Surrogate-model predictions

ML-predicted r2SCAN+rVV10 run on Fm-3m Th(111) on P63/mcm Ti5Si3(0001) finished: ideal work of separation = 2.75 J m⁻²
ML-predicted r2SCAN+rVV10 run on Pt(001) on a N-terminated ε-TaN-type TaN(11−21) substrate (remark: this method has passed no lab check, and failed one on pairs that react) finished: ideal work of separation = 3.55 J m⁻²
ML-predicted r2SCAN+rVV10 run on Pm-3m TbHg(100) on Fd-3m LaNi2(111) finished: ideal work of separation = 2.73 J m⁻²
ML-predicted r2SCAN+rVV10 run on Al(111) on Sr-ended SrZrO3(010) (orthorhombic perovskite structure) (remark: this method failed a lab check: a work of adhesion's change between two substrates) finished: ideal work of separation = 1.11 J m⁻²
ML-predicted r2SCAN+rVV10 run on ZrTe(11-20)/RbDyS2(11-20) interface (remark: this method failed a lab check: work of separation) finished: ideal work of separation = 0.96 J m⁻²
ML-predicted r2SCAN+rVV10 run on FeSe2(010)/Sr4P2O(001) interface finished: ideal work of separation = 0.91 J m⁻²
ML-predicted r2SCAN+rVV10 run on MgPdF6(01-12)/hexagonal GaN(10-10) interface finished: ideal work of separation = 1.22 J m⁻²
ML-predicted r2SCAN+rVV10 run on ZrGe2(010)/Ge2ON2(110) interface (remark: this method failed a lab check: work of separation) finished: ideal work of separation = 2.77 J m⁻²